Estimates, from a fitted model

Columns: ML-estimated heat of formation [eV/atom]; ML-estimated volume per atom [Å³/atom]; ML-estimated heat conductivity [W/(m K)]; ML-estimated shear modulus [GPa]; ML-estimated Debye temperature θ_D [K]
HgPt2: -0.04 16.62 25 47.5 192
Sm5Ru2: -0.28 26.7 1.8 20.6 179
Nb9Cu: -0.01 17.49 32 51 297
C3SnZr4: -1.0 15.37 29 110 528
AsF3 (No. 167): -2.2 16.52 1.2 6.7 183
Ca2CoNiS4: -1.4 19.10 1.6 28.8 324
Na3Ga3N4: -0.51 12.84 9 60 498
Na2Hg7: -0.22 23.5 27 8.5 104